# Surrogate-model predictions for materials that may not exist (not simulated directly)

We ran ML-r2SCAN+rVV10 shifted to the HSE06 gap on C$_{16}$H$_{28}$Cl$_2$F$_6$P$_2$Pd [P$\bar{1}$] and found that its direct-transition absorption onset at α = 10 × 10⁴ cm⁻¹ is 4.84 eV.
When Ti$_6$FeN [P$\bar{1}$] is calculated with ML-r2SCAN, the interband part of Im ε(ω) at a photon energy of 0.75 eV is 42.1.